Surrogate-model predictions

{"compound": "4H-SiC", "space_group": "P63mc", "system": "substitutional P on the C site with the Ti_C substitutional defect as its nearest neighbour", "method": "ML-estimated HSE06", "complex binding energy, P_C(+1) + Ti_C(+2) → P_C–Ti_C(+3) [eV]": -0.48}
{"compound": "rhombohedral LaAlO3", "system": "nearest-neighbour configuration of substitutional B on the Al site and one Sc atom in place of a host Al atom", "method": "ML-predicted HSE06", "neutral-state association energy [eV]": 0.19}